Properties predicted by machine learning for possibly hypothetical materials.

hexagonal EuVSi₂PtRh₅ [P6/mmm, No. 191], (202̄1)-oriented surface by ML-r2SCAN meta-GGA => work function φ 4.28 eV
monoclinic Ag₈BCo₂ [C2/m, No. 12], (010)-oriented surface by ML-r2SCAN meta-GGA => work function φ 4.32 eV
cubic Pt₇Sn [Fm3̄m, No. 225], (110)-oriented surface by ML-r2SCAN meta-GGA => work function φ 5.07 eV
orthorhombic MnCuSn [Cmcm, No. 63], (112)-oriented surface by ML-r2SCAN meta-GGA => work function φ 4.33 eV